A fitted model's guesses for real and hypothetical materials (not calculations)

ML-r²SCAN gives Au in Ti at 900 K a free energy of grain boundary segregation of -0.33 eV.
ML-r2SCAN with HSE06's shift gives glassy (GeO2)0.61(ZrO2)0.2(HfO2)0.19 (remark: a learned potential made the glass; this method failed a lab check) a predicted Tauc gap of 5.05 eV.